Estimated by a model fitted to DFT

Compound & Symmetry & System & Functional & Remark & Result \\
\hline
hexagonal gallium(III) nitride & - & Ga–Ga defect pair (Gaᵢ–Gaᵢ) & surrogate HSE & shallow levels aren't counted & (4+/2+) CTL above the VBM 1.23 eV \\
monoclinic hafnium dioxide & P2₁/c, no. 14 & Fe–Si defect pair (FeHf–SiHf) & surrogate HSE & - & binding energy E_b for Fermi level in the middle of the gap (energy cost of separating the pair) 0.31 eV \\
diamond cubic silicon & Fd3̄m, no. 227 & S–Ni defect pair (S_Si–Niᵢ) & ML-predicted HSE & - & binding energy E_b for neutral defects (energy cost of separating the pair) 0.43 eV \\
α-quartz GeO2 & P3121 & B on Ge's site next to Na on Ge's site & ML-predicted HSE & shallow levels aren't counted & (0/1-) CTL above the VBM 2.03 eV \\